Estimated by a model fitted to DFT

According to estimated HSE, B on C's site next to Sn on C's site in 4H-SiC (P63mc) has a binding energy E_b for neutral pair from neutral constituents (isolated defects minus complex) of 1.09 eV.
According to ML-HSE, diffusion of interstitial iron in anatase titanium dioxide (neutral charge state) has a migration barrier of 0.85 eV.